Machine-learning estimates, not calculations

Formula, Method, Ideal work of separation [J/m2]
orthorhombic TiGe2(001) grown on CaF2-type NiSi2(111), ML-r²SCAN+rVV10, 2.13